Estimates for ideal, clean interfaces

Ir2P(100) with a Co2FeAl(100) overlayer | ML-estimated r²SCAN+rVV10 | ideal work of separation (W_sep): 6.3 J/m²
R-3c Al2O3(01-12) on F-43m BeS(100) | ML-estimated r²SCAN+rVV10 | ideal work of separation (W_sep): 2 J/m²
Cu(100) with an AlB2-type YSi2(11-20) overlayer | ML-estimated r²SCAN+rVV10 | ideal work of separation (W_sep): 2.3 J/m²
P-3m1 Ta2C(0001) on Fm-3m NdSb(100) | ML-estimated r²SCAN+rVV10 | ideal work of separation (W_sep): 2.5 J/m²
Pd2Si(11-21) with a Pt3Si(110) overlayer | ML-estimated r²SCAN+rVV10 | ideal work of separation (W_sep): 3.2 J/m²
HgCdO2(11-1) with a ZrPtGe(101) overlayer | ML-estimated r²SCAN+rVV10 (remark: this method failed a lab check: work of separation) | ideal work of separation (W_sep): 2.8 J/m²
LaCrO3(110) with a NbPd3(101) overlayer | ML-estimated r²SCAN+rVV10 (remark: this method failed a lab check: work of separation) | ideal work of separation (W_sep): 2.8 J/m²
Zn(0001) on a MgB-terminated MgB2(10−14) (aluminium diboride structure) substrate | ML-estimated r²SCAN+rVV10 (remark: this method has passed no lab check, and failed one on pairs that react) | separation work: 1.7 J/m²
YSe(100) with a TiSb2(110) overlayer | ML-estimated r²SCAN+rVV10 | ideal work of separation (W_sep): 1.3 J/m²
Si(110) with a V3S(100) overlayer | ML-estimated r²SCAN+rVV10 (remark: this method failed a lab check: work of separation) | ideal work of separation (W_sep): 3.1 J/m²
R-3c Ti2O3(01-12) on P6/mmm ScB2(11-20) | ML-estimated r²SCAN+rVV10 | ideal work of separation (W_sep): 2.3 J/m²
Fm-3m ThN(100) on Pnma Sr3SiO(010) | ML-estimated r²SCAN+rVV10 (remark: this method failed a lab check: work of separation) | ideal work of separation (W_sep): 1.2 J/m²